Approximate values: calculated results with some random noise added.

For a system consisting of P on Si's site next to P on Si's site in β-Si3N4 (P63/m), the approximate r2SCAN meta-GGA metastable transition level above valence band (-1/-2) is 3.43 eV.
Question: For C on the O site paired with Sc on the Zr site (CO–ScZr) in monoclinic ZrO₂, what is the metastable transition level above valence band (-2/-3) in approximate r2SCAN meta-GGA? Answer: 2.06 eV.
Within the approximate HSE06 hybrid DFT approximation, the metastable transition level above valence band (+3/+2) for La on Zr's site next to N on O's site in HfZrO4 (Pc, an ordered alloy) takes the value 1.38 eV.
Within the approximate HSE06 hybrid DFT approximation, the metastable transition level above valence band (0/-1) for Sc on the Hf site paired with the H interstitial (Sc_Hf–Hᵢ) in hafnium oxide HfO₂ (Pca2₁, orthorhombic) takes the value about 5.77 eV.
The value we adopt for the approximate HSE06 hybrid DFT metastable transition level above valence band (+6/+5) of F on the O site paired with S on the O site (FO–SO) in monoclinic HfO₂ (P2₁/c, monoclinic) (remark: F_O–S_O(+5) may not be converged; a level of F_O–S_O may be missing) is 0.0 eV.
Applied to Si on Zr's site next to a vacancy of Zr in monoclinic ZrO2 (P21/c) (remark: the host may rearrange around Si_Zr–v_Zr(0)), approximate HSE06 hybrid DFT gives the metastable transition level above valence band (0/-1) as 2.3 eV.
